These calculated values have been blurred a little, so none is exact.

Note on diffusion of the Te_Si-V_Si complex in CSi (F-43m, 3C, q=+1, unpaired electrons: 1): migration barrier in all three dimensions with approximate DFT-r2SCAN is about 6.12 eV.
For In2Se3-oct/PtSe2 bilayer (remark: this method failed a lab check: barrier for holes), approximate r²SCAN+rVV10 with HSE06 band edges gives the band offset VBM(PtSe2) − VBM(In2Se3-oct) as about 0.6 eV.
The upper-bound estimate of the three-dimensional migration energy barrier obtained with approximate DFT-r2SCAN for germanium interstitial migration in AlLaO3 (R-3c, rhombohedral, q=+4) is about 1.17 eV.
Turning to a P_Si center in beta-N4Si3 (P63/m), the approximate DFT-HSE06 transition level ε(+/−) measured from the VBM amounts to about 4.4 eV.
If approximate DFT-r2SCAN is used for diffusion of the Fe_B-V_B complex in AsB (F-43m, zinc-blende, q=-3, unpaired electrons: 1) (remark: If the spin changes on the way, to 3 unpaired electrons, the barrier in r2SCAN could be as low as 2.51 eV; In HSE06 the form with 3 unpaired electrons is 0.38 eV lower, and its own barrier is 2.86 eV; In r2SCAN, in the smaller cell, this record's own spin lies at only 2.30 eV at the highest saddle of the path with 3 unpaired electrons), the resulting highest saddle-point energy for solute jumps is 1.5 eV.
Note that the approximate DFT-r2SCAN transition level ε(0/−) measured from the VBM for the (V_N–Ge_Si) defect complex in beta-N4Si3 (P63/m) is 2.4 eV.
The approximate HSE06 + spin-orbit coupling value of the band offset VBM(In0.875Ga0.125P0.4375Sb0.5625) − VBM(InP0.75Sb0.25) for an In0.875Ga0.125P0.4375Sb0.5625/InP0.75Sb0.25 heterostructure, strained to GaSb (001) is about 0.43 eV.
Using approximate PBE0, we find that the pair binding energy ((Zr_Hf-O_i)^•• from Zr_Hf^× + O_i^••, positive = bound) for Zr on Hf's site next to interstitial O in monoclinic HfO2 (P21/c) is 0.06 eV.
Density functional theory with approximate DFT-r2SCAN puts the lowest total energy found for defects 3.22 Å apart minus that of the nearest pair in the +2 charge state for Y on Al's site next to a vacancy of O in alpha-Al2O3 (R-3c) at 1.2 eV.
Next is Si on As's site next to Si on As's site in zinc-blende GaAs (F-43m), where approximate DFT-HSE06 puts the pair binding energy (neutral defects, positive = bound) at about 0.34 eV.
The predicted lowest total energy found for defects 3.85 Å apart minus that of the nearest pair in the -2 charge state for the (Zn_Al–Zn_Al) defect complex in alpha-Al2O3, using approximate DFT-r2SCAN, is -0.24 eV.
The short answer is that the approximate DFT-r2SCAN pair binding energy ((In_Ga-H_i)^• from In_Ga^× + H_i^•, positive = bound) for the (H_i–In_Ga) defect complex in wurtzite GaN (P63mc) is 0.06 eV.
